Neither calculated nor measured, every value below is a machine-learned model's estimate of what the named method would find. Some random noise has been added.

This section concerns one Zn atom in an interstitial position at the silicon (110) face beneath a layer of Ta5B6 (remark: an idealized interface), whose bulk-to-interface transfer energy (dopant energy at the best interface site minus that in the semiconductor) in ML-estimated DFT-r2SCAN is about -2.15 eV.
The ML-estimated DFT-r2SCAN functional places the segregation energy (negative when the best interface site is more stable than a site inside the semiconductor) for the niobium pentoxide/silicon (100) heterointerface hosting a substitutional Ga atom (remark: an idealized interface; a learned potential made the glass) at about -0.2 eV.
For Sn occupying one Si site sitting between the zirconium disilicide film and the SiGe (110) surface (remark: an idealized interface), the ML-estimated DFT-r2SCAN energy of segregation (dopant at the optimal interface site minus dopant in the semiconductor) is -0.20 eV.
For a single Pt interstitial at the cadmium (hcp)/germanium (100) interface (remark: an idealized interface), the ML-estimated DFT-r2SCAN segregation energy (minimum dopant energy over interface sites minus its energy within the semiconductor) is -2.6 eV.
